Surrogate-model predictions

Q: What does surrogate HSE06 give for the F$_{i}$-Co$_{i}$ associate in 4H-silicon carbide (space group P6$_{3}$mc, #186)?
A: The complex binding energy (isolated defects minus complex) for (Co$_{i}$-F$_{i}$)$^{••}$ from Co$_{i}^{•}$ + F$_{i}^{•}$ is 0.41 eV.

Task: estimate the ML-HSE06 result for the P$_{N}$-B$_{Al}$ associate in aluminum nitride.
Answer: complex binding energy (isolated defects minus complex) for Fermi energy at the valence band edge 2.09 eV

Task: estimate the ML-predicted HSE06 result for the V$_{Si}$-Hf$_{Si}$ associate in β-silicon nitride.
Answer: complex binding energy (isolated defects minus complex) for Fermi energy at the conduction band edge -0.36 eV

Task: estimate the ML-HSE06 result for the H$_{i}$-Ca$_{Hf}$ associate in ferroelectric orthorhombic hafnium oxide.
Answer: complex binding energy (isolated defects minus complex) for (Ca$_{Hf}$-H$_{i}$)$^{••}$ from Ca$_{Hf}^{×}$ + H$_{i}^{•}$ + h⁺ 0.54 eV